Estimates only: a machine-learned model predicted what each named method would give, and no value below is a calculation or measurement. Some random noise has been added.

According to surrogate r2SCAN meta-GGA, the segregation energy (final minus initial energy as the dopant leaves the semiconductor interior for the best interface site) for the WGe$_{2}$ (MoSi2 type)/Si(100) interface with one Cr atom in an interstitial position (remark: an idealized interface) equals -2.29 eV.
Evaluating the interfacial segregation energy (energy at the preferred interface site, taking the semiconductor interior as zero) for the C_i defect located at the Ge(100)/VNi$_{2}$ boundary (remark: an idealized interface) with surrogate r2SCAN meta-GGA gives -3.8 eV.
At the surrogate r2SCAN meta-GGA level, the energy of segregation (dopant at the optimal interface site minus dopant in the semiconductor) for substitutional B sitting between the amorphous Hf$_{0.7}$Al$_{0.3}$O$_{1.59}$N$_{0.18}$ film and the SiGe(100) surface (remark: an idealized interface; a learned potential made the glass) is about -0.2 eV.
The short answer is that the surrogate r2SCAN meta-GGA segregation energy per atom (most stable interface position minus a position inside the semiconductor) for In on the Si sublattice where amorphous Ba$_{0.8}$La$_{0.2}$O$_{1.1}$ meets Si(100) (remark: an idealized interface; a learned potential made the glass) is about -0.36 eV.
The segregation energy (negative when the best interface site is more stable than a site inside the semiconductor) that surrogate r2SCAN meta-GGA assigns to a single Ru interstitial located at the Si(111)/Ga (α-gallium) boundary (remark: an idealized interface) is -2.1 eV.
The surrogate r2SCAN meta-GGA value of the interfacial segregation energy (energy at the preferred interface site, taking the semiconductor interior as zero) for Zn on a host lattice site located at the Si(111)/Sr boundary (remark: an idealized interface) is -1.43 eV.
Property: interfacial dopant segregation energy; system: substitutional P on the Si site located at the SiGe(100)/Os (hcp) boundary (remark: an idealized interface); surrogate r2SCAN meta-GGA value: -0.9 eV.
Entry for one C atom in place of a host Si atom where YGa$_{6}$ meets SiGe(100) (remark: an idealized interface): surrogate r2SCAN meta-GGA segregation energy (final minus initial energy as the dopant leaves the semiconductor interior for the best interface site) = -0.3 eV.
Checked the surrogate r2SCAN meta-GGA interface segregation energy (referenced to the dopant inside the semiconductor, negative if the best interface site attracts it) for an extra H atom between lattice sites at the interface of SiGe(100) with an overlayer of Nb$_{5}$Si$_{3}$ (remark: an idealized interface) and got -1.5 eV.
For S substituting for Si at the Si(111) face beneath a layer of PdGa (remark: an idealized interface), we find the surrogate r2SCAN meta-GGA segregation energy per dopant atom to be about -2.66 eV.
Result for the Si-on-Ge substitution at the junction of Ni$_{2}$Si and Ge(111) (remark: an idealized interface), surrogate r2SCAN meta-GGA level, interfacial segregation energy (energy at the preferred interface site, taking the semiconductor interior as zero): about -0.05 eV.
Next is one Ni atom in an interstitial position at the junction of Hf$_{3}$Ge$_{2}$ and Ge(110) (remark: an idealized interface), where surrogate r2SCAN meta-GGA puts the segregation energy at -1.46 eV.
Modelling the O_i defect at the Pt$_{2}$Sn$_{3}$/Si(110) interface (remark: an idealized interface) with surrogate r2SCAN meta-GGA, one finds that the bulk-to-interface segregation energy is -1.1 eV.
The entry for the C-on-Si substitution located at the Si(100)/TiB boundary (remark: an idealized interface) records the surrogate r2SCAN meta-GGA interfacial dopant segregation energy as -0.8 eV.
The value we adopt for the surrogate r2SCAN meta-GGA solute segregation energy (energy with the dopant at its preferred interface site less that with it in the semiconductor) of substitutional Bi on the Si site at the Si(111) face beneath a layer of ScZn$_{12}$ (relaxed from COD 1527690) (remark: an idealized interface) is -1.40 eV.
